# ML estimates for known or invented materials (not calculations)

ML-r2SCAN meta-GGA gives YCuHfS4 (Imma) (at 300 K) a lattice contribution to thermal conductivity in the isotopically pure limit of 3 W/(m K).

ML-r2SCAN meta-GGA gives ZrOSe (P4/ncc) (T/K = 300) a lattice contribution to thermal conductivity in the isotopically pure limit of 11 W/(m K).